Surrogate-model predictions

Task: estimate the estimated HSE06 result for Ga occupying one Si site paired with one Te atom in place of a host C atom at nearest-neighbour distance in 4H-SiC.
Answer: complex binding energy with E_F at the conduction band's bottom 0.39 eV

Q: What does surrogate HSE06 give for Lu at a Hf site beside an Al atom occupying a Hf site in monoclinic HfO2 [P21/c]?
A: The fixed-charge binding energy for Al_Hf(-1) + Lu_Hf(-1) → Al_Hf–Lu_Hf(-2) is -0.01 eV.